Rough figures, taken from calculations and perturbed at random

4H-SiC, vacancy on the C site beside a Mg atom occupying a Si site / approximate HSE06 / binding energy (positive if they attract) (Fermi level at mid-gap): 3.9 eV
ferroelectric orthorhombic HfO2, first-neighbour pair formed by one La atom in place of a host Hf atom and the H interstitial / approximate HSE06 / stabilization energy of the pair in La_Hf(-1) + H_i(-1) → La_Hf–H_i(-2): 0.22 eV